Output of a DFT surrogate for real and hypothetical materials

SrMg2Cu2 (space group #12) was studied in ML-DFT-r2SCAN, where its compression modulus equals 41 GPa. Within ML-DFT-r2SCAN, Sr8HfZr6TiO24 (space group #2) is found to have a compression modulus of 165 GPa. Within ML-DFT-PBEsol, Y2Ti14Sn7BiRu8 (space group #164) is found to have a compression modulus of 138 GPa. Within ML-DFT-r2SCAN, RbTaW2Si6N12 (space group #189) is found to have a compression modulus of 103 GPa. Within ML-DFT-r2SCAN, In8MnNb7O24 (space group P21/c) is found to have a compression modulus of 86 GPa. Within ML-DFT-r2SCAN, Pt6SnS (space group I4mm) is found to have a compression modulus of 194 GPa. SnC2O4 (space group #60) was studied in ML-DFT-r2SCAN, where its compression modulus equals 19 GPa. Rb6NbP4 (space group P63mc) was studied in ML-r2SCAN+rVV10, where its compression modulus equals 20 GPa. Within ML-DFT-r2SCAN, BaLaMg17 (space group Cmce) is found to have a compression modulus of 36 GPa. Within ML-DFT-r2SCAN, BaCa3Zr16C12N8 (space group #166) is found to have a compression modulus of 192 GPa. V2MoO7 (space group #14) was studied in ML-r2SCAN+U, where its compression modulus equals 121 GPa. CsK3Y4O8 (space group #88) was studied in ML-r2SCAN+U, where its compression modulus equals 81 GPa. Ni2RhSi (space group #4) was studied in ML-DFT-r2SCAN, where its compression modulus equals 229 GPa. Within ML-DFT-r2SCAN, La2Pd3Cd (space group #62) is found to have a compression modulus of 80 GPa. GeTeO4 (space group I41md) was studied in ML-r2SCAN+U, where its compression modulus equals 174 GPa. GeTa2O6 (space group #9) was studied in ML-DFT-r2SCAN, where its compression modulus equals 125 GPa. Within ML-DFT-r2SCAN, Y7ZrSc7AlZn7Ga8 (space group #216) is found to have a compression modulus of 78 GPa. SnIrP (space group #62) was studied in ML-DFT-r2SCAN, where its compression modulus equals 152 GPa. Zr6Sb2P (space group C2/m) was studied in ML-DFT-r2SCAN, where its compression modulus equals 123 GPa. Ag2LaNi2V3O12 (space group #142) was studied in ML-r2SCAN+U, where its compression modulus equals 124 GPa. Within ML-DFT-r2SCAN, Rb2Sb3BO4N2 (space group #194) is found to have a compression modulus of 32 GPa. Co2WGa (space group #123) was studied in ML-DFT-r2SCAN, where its compression modulus equals 209 GPa. Within ML-DFT-r2SCAN, Mn4CrFe3Ru8 (space group #44) is found to have a compression modulus of 214 GPa. CsUP3O11 (space group #14) was studied in ML-DFT-r2SCAN, where its compression modulus equals 28 GPa. Within ML-r2SCAN+rVV10, C38H38O2 (space group P-1) is found to have a compression modulus of 12 GPa. Within ML-DFT-r2SCAN, Li3AmS3 (space group R-3) is found to have a compression modulus of 43 GPa. Within ML-DFT-r2SCAN, RhPdCuZn (space group #216) is found to have a compression modulus of 185 GPa. Y3Ga5TiO14 (space group #150) was studied in ML-DFT-r2SCAN, where its compression modulus equals 148 GPa. Within ML-DFT-r2SCAN, Cr2In5Re5Si2 (space group #44) is found to have a compression modulus of 152 GPa. Mn6Fe9Si3O22 (space group #227) was studied in ML-r2SCAN+U, where its compression modulus equals 170 GPa. Within ML-DFT-r2SCAN, RbBa3O2 (space group Cmcm) is found to have a compression modulus of 10 GPa. Sc6Mg5Sb (space group Cmmm) was studied in ML-DFT-r2SCAN, where its compression modulus equals 56 GPa.